film of I4/mcm TlSe(100) on I-42d CuGaS2(101) | ML-r²SCAN+rVV10 with HSE06 band edges | barrier height for electrons going from CuGaS2 to TlSe: -1.46 eV